Learned estimates of DFT results for materials that may not exist (not calculations):

AlPaBr8 [Pm] | ML-HSE06 | estimated band gap 3.1 eV
SrIn₂SiS₆ [P1], at a temperature of 300 K | ML-r²SCAN | isotopically pure lattice thermal conductivity 0.7 W/(m K)
Ba2Sc3SiP3 [Cm] | ML-r2SCAN+rVV10 | bulk modulus 53 GPa
K₄ScNp₃O₁₂ [C2/m] | ML-r2SCAN+U | shear modulus 56 GPa
a-Zn₆₃N₂₉H₈ (at.%, ρ = 2.984 g/cm³) | ML-r²SCAN (remark: a learned potential made the glass) | static dielectric constant 17
suredaite (PbSnS₃), neutral Sn vacancy defect, Sn-rich | ML-r2SCAN+rVV10 | defect formation energy 3.4 eV
Na4SiO4 [P-1] | ML-DD-RSH-CAM with spin-orbit coupling | estimated band gap 8.0 eV
P-3m1 La2O3(0001) on P63/mmc TlInS2(0001) | ML-r2SCAN+rVV10 with HSE06 band edges | valence offset (film less substrate) -2.0 eV
MgSnAsP [I2₁2₁2₁], Se-for-As substitution | ML-HSE06 (remark: further charges may be stable) | transition level above valence band (0/-1) 1.5 eV
amorphous W59Nb41 oxide | ML-r2SCAN+rVV10 (remark: a learned potential made the glass) | formation energy -2.4 eV/atom
CaO [Fm-3m], Cl-for-O substitution | ML-r2SCAN with HSE06 band edges (remark: further charges may be stable) | transition level above valence band (+1/0) 5.3 eV
Nb₂O₅ (100) (B-type pentoxide type)–Ce (001) interface | ML-r2SCAN+rVV10 with HSE06 band edges | electron barrier 0.3 eV
TiGa3 on Si(110), with segregated Pt | ML-r2SCAN with HSE06 band edges (remark: this method failed a lab check) | electron barrier 0.6 eV
HfPtZnAl [P-3m1] | ML-HSE06 | estimated band gap 0.0 eV
Ta2SiB2 [P3m1], (01-11) surface | ML-r²SCAN | surface energy 2.2 J/m²
Y2Pd6B [R-3m] | ML-r²SCAN | estimated band gap 0.0 eV
Hf₃Ir₂CuInBi₂ [Imm2], neutral Cu vacancy defect, Cu-rich | ML-r²SCAN | defect formation energy 1.7 eV
a-Si₈As₁₁Te₂₈Se₅₃ (at.%) | ML-HSE06 (remark: a learned potential made the glass) | estimated gap without tail states 1.9 eV
SbPO₄ [P2₁/c] | ML-r2SCAN+U and HSE06 | static permittivity 20
a-(SiO₂)₀.₈₃(Al₂O₃)₀.₁₇ | ML-r2SCAN+rVV10 (remark: a learned potential made the glass) | density 2.4 g/cm³
Ca₂Pd₂Bi [P4/mbm] | ML-r²SCAN | estimated band gap 0.0 eV
La₆P₅ [C2/m] | ML-r2SCAN+rVV10 | plasma frequency 2.4 eV
amorphous SiO₂/HfO₂ interface modified by an oxide layer of 50 at.% Rb and 50 at.% Mg on a cation basis | ML-r²SCAN (remark: a learned potential made the glass; this method failed a lab check; the HfO2 is largely crystalline) | threshold shift -1.32 V
Sr3LaHf4N8 [Cmm2] | ML-r²SCAN | shear modulus 87 GPa